Output of a DFT surrogate for real and hypothetical materials (not simulated directly)

When amorphous Zn0.35Ga0.26Sn0.24Hf0.15O1.52 is calculated with ML-r2SCAN (remark: a learned potential made the glass), the low-frequency dielectric constant is 14.5.